Estimates for ideal, clean interfaces

estimated r2SCAN+rVV10 gives a CoSn(10-10)/Cu3Sn(021) junction a work of separation per unit area of 2.78 J/m².
estimated r2SCAN+rVV10 predicts that an Ir3Ge7(100)/AlSb(100) junction (remark: this method failed a lab check: work of separation) has a work of separation per unit area of 1.78 J/m².
estimated r2SCAN+rVV10 predicts that a LaCuO2(01-12)/TbPO4(110) junction has a work of separation per unit area of 0.88 J/m².
estimated r2SCAN+rVV10 gives a ScAl3(100)/BaH2(100) junction (remark: this method failed a lab check: work of separation) a work of separation per unit area of 1.23 J/m².
estimated r2SCAN+rVV10 gives R-3m PdCoO2(0001) on P63/mmc MoS2(0001) (remark: this method failed a lab check: work of separation) a work of separation per unit area of 2.44 J/m².
estimated r2SCAN+rVV10 gives a ZnCl2(010)/CdZnTe2(001) [zincblende (100)] junction a work of separation per unit area of 0.67 J/m².
estimated r2SCAN+rVV10 predicts that Im-3m Mo(110) on P-3m1 MgAl2C2(10-11) (remark: this method failed a lab check: work of separation) has a work of separation per unit area of 2.25 J/m².
estimated r2SCAN+rVV10 gives Pm-3m CoAl(100) on R-3m CuGaO2(01-12) (remark: this method failed a lab check: work of separation) a work of separation per unit area of 2.31 J/m².
estimated r2SCAN+rVV10 predicts that a Ti2C(100)/YGe3(010) junction has a work of separation per unit area of 2.77 J/m².
estimated r2SCAN+rVV10 gives a PrB6(111)/tetragonal MoO2(101) junction a work of separation per unit area of 2.13 J/m².
estimated r2SCAN+rVV10 gives a Zr9S2(001)/fcc Co(100) junction a work of separation per unit area of 4.04 J/m².
estimated r2SCAN+rVV10 gives Pm-3m TiRe(110) on Pm-3m Ni3Si(111) a work of separation per unit area of 5.19 J/m².